Surrogate-model predictions

crystal  theory  work of separation [J/m²]
D0a TaNi₃(100)/hexagonal chromium aluminum carbide (10-10) interface  ML-predicted r2SCAN+rVV10  2.78
trirutile magnesium bismuthate (100)/hexagonal cadmium sulfide (10-10) interface  ML-predicted r2SCAN+rVV10  1.19